These calculated values have been blurred a little, so none is exact

Q: What does approximate HSE06 give for the nearest-neighbour configuration of one Mg atom in place of a host Hf atom and the Mg-on-Hf substitution in monoclinic HfO2 [P21/c] (remark: Mg_Hf–Mg_Hf(-4) may not be converged)?
A: The energy lowering upon pairing, Mg_Hf(-2) + Mg_Hf(-2) → Mg_Hf–Mg_Hf(-4) is -0.51 eV.